Estimates, from a fitted model

For each compound: ML-estimated fundamental band gap [electron volts]; ML-estimated modulus of elasticity [GPa]
C₂₄H₅₆Bi₀.₄Yb₀.₆I₉N₄ | 1.52, 11.9
Sn₀.₇Sb₀.₃O₂ | 3.59, 252
Mn₃Ta₁.₉₈W₀.₀₂O₈ | 3.06, 157
Cs₂SnBr₃Cl₃ | 3.52, 14.1
CsPb₂Cl₄.₆Br₀.₄ | 4.27, 21.8
cubic Ru₀.₈₉Ir₀.₁₁Se₂ (Pa3̄, cubic) | 0.79, 227
BaLaCl₄ | 2.47, 37.6
Bi₂Te₂.₅Se₀.₅ | 0.23, 48.9